ML-r²SCAN+rVV10 gives Ba2LaSnSe5 (Cmc21) an absorptive part ε2 of the interband dielectric function averaged from 800 to 2500 nm of 1.
ML-r²SCAN shifted to the HSE06 gap gives monoclinic Y3Bi6AsC4N4O (C2) an ideal solar cell efficiency for a 0.5 μm thick absorber with direct absorption only of 15 %.
ML-r²SCAN predicts that Y3Pd8Ga (R3m) has a ρ0λ product of 21 ×10⁻¹⁶ Ω m².
ML-r²SCAN predicts that Li3WO3F3 (R3) has a position of the strongest infrared absorption band of 739 cm-1.
ML-r²SCAN gives K2BaHfH8 (I-4) an effective hole mass for density of states calculations of 10 m_0.
ML-r²SCAN+rVV10 gives trigonal MgCdMnTe3 (P3m1) an ab-plane effective electron mass of 1.3 m_0.
ML-r²SCAN predicts that tetragonal Ca6USi10Pd6 (I4/mmm) has an elastic constant C66 of 44 GPa.
ML-r²SCAN predicts that Sr2PdIr2 (P2/m) has a daylight transmittance of a 10 nm film of 33 %.
ML-r²SCAN+U+rVV10 gives triclinic CuCoBrF3 (P1) a D_calc of 4.6 g cm⁻³.
ML-r²SCAN gives orthorhombic Pd3Sn2P (Cmc21) an ε2 at 3 eV excluding the intraband (Drude) term of 13.
ML-r²SCAN shifted to the HSE06 gap gives Tl3In(SbO4)2 (C2/m) a direct absorption onset at α = 10 μm⁻¹ of 3.8 eV.
ML-r²SCAN+rVV10 gives glassy silicon-carbon-nitrogen (42 at.% Si, 43 at.% C and 15 at.% N, ρ = 2.613 g/cm³) (remark: a learned potential made the glass; the potential biases the coordination) a mean coordination number ⟨r⟩ of 4.